At the ML-r2SCAN level, BiHo3S6 (space group P21/m) shows a Fröhlich electron-phonon coupling parameter for holes of 2.29.
At the ML-r2SCAN level, orthorhombic BePtO3 (space group Cmc2_1) shows a Fröhlich electron-phonon coupling parameter for holes of 1.07.
At the ML-r2SCAN level, triclinic K2CaThO4 (space group P-1) shows a Fröhlich electron-phonon coupling parameter for holes of 6.6.
According to ML-r2SCAN+U, rhombohedral TiW3O6 (space group R-3) has a Fröhlich electron-phonon coupling parameter for holes of 1.29.
At the ML-r2SCAN+rVV10 and r2SCAN level, C3H6N8Na2O4 (space group P-1) shows a Fröhlich electron-phonon coupling parameter for holes of 10.4.
According to ML-r2SCAN, hexagonal CuSeCN (space group P6_3mc) has a Fröhlich electron-phonon coupling parameter for holes of 0.60.
At the ML-r2SCAN level, Sr6YAl(BO3)6 (space group R-3) shows a Fröhlich electron-phonon coupling parameter for holes of 13.6.
According to ML-r2SCAN, rhombohedral GaIn(BO3)2 (space group R-3) has a Fröhlich electron-phonon coupling parameter for holes of 4.1.
At the ML-r2SCAN level, rhombohedral Ag3Bi3SiS8 (space group R-3m) shows a Fröhlich electron-phonon coupling parameter for holes of 0.99.
At the ML-r2SCAN+rVV10 and r2SCAN level, BaY2Te4 (space group R-3m) shows a Fröhlich electron-phonon coupling parameter for holes of 1.27.
According to ML-r2SCAN, triclinic BaPd(BrO3)4 (space group P1) has a Fröhlich electron-phonon coupling parameter for holes of 12.6.
At the ML-r2SCAN level, orthorhombic Ga2SiS5 (space group Pnnm) shows a Fröhlich electron-phonon coupling parameter for holes of 1.90.
At the ML-r2SCAN level, monoclinic Rb2ZnGeS4 (space group Pc) shows a Fröhlich electron-phonon coupling parameter for holes of 4.4.
According to ML-r2SCAN, cubic Zn4OSe3 (space group P-43m) has a Fröhlich electron-phonon coupling parameter for holes of 1.06.
At the ML-r2SCAN level, Ca2AsO4 (space group I-42m) shows a Fröhlich electron-phonon coupling parameter for holes of 7.1.
At the ML-r2SCAN+rVV10 and r2SCAN level, monoclinic Sr6TeSe2O3 (space group C2/m) shows a Fröhlich electron-phonon coupling parameter for holes of 2.84.